Estimates, from a fitted model

Columns: ML-estimated room-temperature thermal conductivity [W/(m K)]; ML-estimated melting point [K]; ML-estimated energy of formation [eV/atom]; ML-estimated average volume per atom [Å³]
Cu3Te4As: 7.4, 832, -0.09, 25.9
rubidium calcium gold bromide Rb13Ca3AuBr22: 0.51, 844, -1.95, 38.3
Ag2SiSe3: 0.216, 934, -0.34, 24.0
Ru-Sn compound RuSn3: 6.8, 1303, -0.18, 21.5
BaMgZnSbP: 1.51, 1359, -0.83, 26.7
AlGeTe3: 1.05, 905, -0.34, 29.6
AgSe6P2: 1.33, 732, -0.14, 24.9
Pb0.3Pd0.7Cl4: 1.51, 401, -0.49, 27.2
magnesium tin arsenide MgSnAs2: 5.6, 1051, -0.37, 27.1
silver tin bismuth selenide AgSn0.79Bi0.21Se2: 0.374, 917, -0.32, 24.2
Ca8HfSi2S6: 3.07, 1928, -1.76, 23.7
cadmium manganese telluride Cd0.52Mn0.48Te: 1.89, 1225, -0.50, 32.4
PdAs3: 11.2, 960, -0.23, 19.40
Zn2GaAgTe3.95S0.05: 1.84, 1169, -0.44, 28.7
samarium cobalt sulfide SmCoS: 3.51, 1709, -1.32, 18.02
gadolinium cobalt rhodium sulfide Gd3CoRhS7: 1.36, 1554, -1.60, 19.63
H3N0.85In0.15: 1.90, 344, -0.17, 9.09
RbY(MoO4)2: 2.61, 1392, -2.52, 15.80
barium zirconium selenide Ba4Zr3Se10: 0.68, 1703, -1.91, 29.0
Mg3Al2Ge3O12: 4.30, 1897, -2.75, 9.87
AlSiTe3: 1.24, 950, -0.37, 29.3
KTlAg2Te2: 0.351, 880, -0.45, 29.6
Na8GeSb4: 1.05, 945, -0.46, 29.9
NiSe0.72Te1.28: 16.9, 1052, -0.25, 20.7
Ba2Se5Hg: 0.54, 1144, -1.26, 30.3
InAs0.19Sb0.81: 5.6, 859, -0.17, 32.9
AgYSeO: 1.73, 1667, -2.14, 18.02
GeC: 536, 2030, 0.12, 11.92
Zr3VSe6: 2.02, 1721, -1.43, 22.4
Sc0.62Zr0.3F3.38: 4.43, 1329, -4.07, 14.17
sodium calcium zinc phosphide NaCa2Zn2P3: 2.95, 1448, -0.87, 21.0
MnTeO3: 1.68, 1207, -1.54, 14.67